{"compound": "Al2Zn4Cu8Ag9Au4", "space_group": "P2", "method": "ML-r²SCAN", "plasma frequency [eV]": 6.30}
{"compound": "ScW2N5", "space_group": "P21/c", "system": "migration of the N vacancy, ion charge: -3, path: the easiest", "method": "ML-HSE06 on a learned potential's paths", "migration barrier [eV]": 1.20}
{"compound": "non-crystalline aluminum silicon scandium oxide (Al0.64Si0.21Sc0.15O1.605)", "method": "ML-r²SCAN", "remark": "a learned potential made the glass", "predicted gap with tail states [eV]": 4.31}
{"compound": "lithium hexafluoroniobate", "space_group": "P-31c", "method": "ML-r²SCAN+rVV10 and HSE06", "electronic permittivity": 2.22}